Estimates for ideal, clean interfaces

Task: estimate the ML-estimated r²SCAN+rVV10 result for a film of Pt(111) on ScPO4(100) (remark: this method failed a lab check: a work of adhesion's change between two substrates).
Answer: ideal work of separation (W_sep) 0.7 J m⁻²

Task: estimate the ML-estimated r²SCAN+rVV10 result for a L21 Co2MnAl(100)/cubic TaIr3(111) stack.
Answer: separation work 5 J m⁻²

Q: What does ML-estimated r²SCAN+rVV10 give for a tetragonal MnGa(001)/cubic TiC(100) stack?
A: The separation work is 3.1 J m⁻².

Task: estimate the ML-estimated r²SCAN+rVV10 result for an orthorhombic Pd7Se4(010)/antiperovskite Ti3InN(110) stack.
Answer: separation work 4.2 J m⁻²

Task: estimate the ML-estimated r²SCAN+rVV10 result for Pm-3m BaNbO3(100) on Pnma SrNbO3(010).
Answer: separation work 2.9 J m⁻²

Task: estimate the ML-estimated r²SCAN+rVV10 result for Fd-3m Ge(100) on R-3m CuInO2(11-20).
Answer: separation work 1.3 J m⁻²

Task: estimate the ML-estimated r²SCAN+rVV10 result for a film of CuPd(110) on Ta3N5(110) (remark: this method failed its lab check).
Answer: ideal work of separation (W_sep) 1.8 J m⁻²

Q: What does ML-estimated r²SCAN+rVV10 give for a hexagonal C(0001)/rhombohedral Bi(0001) stack?
A: The separation work is 0.3 J m⁻².

Q: What does ML-estimated r²SCAN+rVV10 give for P4/mbm Nb3B2(110) on I-42d SiO2(101) (remark: this method failed a lab check: work of separation)?
A: The separation work is 2.9 J m⁻².

Q: What does ML-estimated r²SCAN+rVV10 give for an orthorhombic PdSi(011)/bcc W(110) stack?
A: The separation work is 3.8 J m⁻².

Q: What does ML-estimated r²SCAN+rVV10 give for an orthorhombic CuTe(001)/hexagonal WC(10-10) stack?
A: The separation work is 0.6 J m⁻².

Task: estimate the ML-estimated r²SCAN+rVV10 result for P63/mmc La(0001) on F-43m BP(111)B (remark: this method failed a lab check: work of separation).
Answer: separation work 3.2 J m⁻²

Q: What does ML-estimated r²SCAN+rVV10 give for a tetragonal AgGaS2(101)/cubic PbS(100) stack?
A: The separation work is 0.5 J m⁻².

Task: estimate the ML-estimated r²SCAN+rVV10 result for Fmmm Cs2P3(001) on P2/c ZnWO4(010).
Answer: separation work 0.3 J m⁻²

Q: What does ML-estimated r²SCAN+rVV10 give for a cubic Rb2Se(111)/rhombohedral Ga2O3(0001) stack?
A: The separation work is 0.8 J m⁻².

Task: estimate the ML-estimated r²SCAN+rVV10 result for an orthorhombic TlF3(101)/monoclinic Ta2O5(110) stack.
Answer: separation work 1.1 J m⁻²

Task: estimate the ML-estimated r²SCAN+rVV10 result for a trigonal IrGe4(0001)/PuBr3-type DyCl3(001) stack (remark: this method failed a lab check: work of separation).
Answer: separation work 0.4 J m⁻²

Task: estimate the ML-estimated r²SCAN+rVV10 result for P63/mmc Ti2GaN(0001) on Fd-3m HfW2(111).
Answer: separation work 6 J m⁻²

Q: What does ML-estimated r²SCAN+rVV10 give for a CaCu5-type YCo5(0001)/tetragonal TaO2(101) stack?
A: The separation work is 2.8 J m⁻².

Task: estimate the ML-estimated r²SCAN+rVV10 result for La(111) on S-ended Ti2SC(0001) (211 MAX structure) (remark: this method has passed no lab check, and failed one on pairs that react).
Answer: ideal work of separation (W_sep) 2.9 J m⁻²

Task: estimate the ML-estimated r²SCAN+rVV10 result for a η′-Cu6Sn5(001)/trigonal CaZn2P2(0001) stack (remark: this method failed a lab check: work of separation).
Answer: separation work 1.1 J m⁻²

Q: What does ML-estimated r²SCAN+rVV10 give for Fddd RuAl2(101) on Pbca HfO2(010)?
A: The separation work is 2.1 J m⁻².

Task: estimate the ML-estimated r²SCAN+rVV10 result for a tetragonal Sn(100)/tetragonal CdSiAs2(101) stack (remark: this method failed a lab check: work of separation).
Answer: separation work 0.5 J m⁻²

Q: What does ML-estimated r²SCAN+rVV10 give for Cmmm Ta5B6(111) on P4/mmm TiAlN2(001) [rock salt (100)]?
A: The separation work is 2.5 J m⁻².